ML estimates for real and hypothetical materials

According to ML-HSE06, Mg2PdF8 [C2/m, No. 12] has an ε_∞ of 2.47.
At the ML-r²SCANh level, K2Zn3S4 [Ibam, No. 72] shows an ε_∞ of 4.10.
According to ML-HSE06, BaRaSr2Ru4O16 [Ima2, No. 46] has an ε_∞ of 4.56.
According to ML-r2SCAN, Li2SrSe2 [P-3m1, No. 164] has an ε_∞ (r2SCAN) of 4.35.